## Pt1 Te6 Zn1 (space group R-3)
ML-r2SCAN+rVV10 results
interband ε2 (0.5 eV): 84

## Cu1 Ir2 Mg4 Pd2 (space group P-6m2)
ML-r2SCAN results
interband ε2 (0.5 eV): 70

## Sc3Co2Sn (space group P4/mmm)
ML-r2SCAN results
interband ε2 (0.5 eV): 27.1

## P7 Sr2 Zn12 (space group P-6)
ML-r2SCAN results
interband ε2 (0.5 eV): 5.6

## Sc2Ir2Ga (space group Immm)
ML-r2SCAN results
interband ε2 (0.5 eV): 50

## Au1 Ir1 Nb2 (space group Pmn2_1)
ML-r2SCAN results
interband ε2 (0.5 eV): 75

## Al9 Ir2 Sr1 (space group P6/mmm)
ML-r2SCAN results
interband ε2 (0.5 eV): 8.0

## Mn1 V5 (space group P4/mmm)
ML-r2SCAN results
interband ε2 (0.5 eV): 74